Estimates for ideal, clean interfaces

Crystal, Theory, Separation work [J/m^2]
tetragonal FePt(100)/orthorhombic Zr2Se(100), ML-r²SCAN+rVV10, 3.39
cubic HfW2(110)/rhombohedral LiPb(11-20), ML-r²SCAN+rVV10, 2.41